Rough figures, taken from calculations and perturbed at random.

If you need the (+2/0) CTL above the VBM for an arsenic-site vacancy next to magnesium on the gallium site in GaAs, approximate r2SCAN meta-GGA gives 0.0 eV.
Result for monolayer SnS contacted by Ir(111) (remark: the sheet didn't stay whole), approximate r2SCAN+rVV10 level, rigid work of separation: about 1.84 J/m².
Applied to tantalum on the tin site next to antimony on the tin site in tetragonal rutile SnO₂, approximate HSE06 hybrid DFT gives the binding energy E_b (positive = bound) for neutral defects as about 0.06 eV.
For the InGaAs₂(112) (P4̄m2) [zincblende (110)]/AlInN₂(100) (Pmc2₁) [wurtzite (11-20)] interface, the work of separation W_sep expected from approximate r2SCAN+rVV10 is 1.50 J/m².
The approximate r2SCAN meta-GGA functional places the upper limit of the migration energy for three-dimensional diffusion for interstitial arsenic diffusion in HfZrO₄ (No. 7, ordered ferroelectric, q=+5) at about 3.41 eV.
For reference, the approximate HSE06 hybrid DFT binding energy E_b (positive = bound) for neutral defects for phosphorus on the germanium site next to nitrogen on the oxygen site in quartz-type GeO₂ is 2.46 eV.
Estimated valence band offset of β-AlIn₀.₅Ga₀.₅O₃ with respect to β-Al₁.₅In₀.₅O₃ for β-AlIn0.5Ga0.5O3/β-Al1.5In0.5O3 on β-AlIn0.5Ga0.5O3(010) (remark: this method failed a lab check: barrier for holes) (approximate dielectric-dependent hybrid+SOC): 0.00 eV.
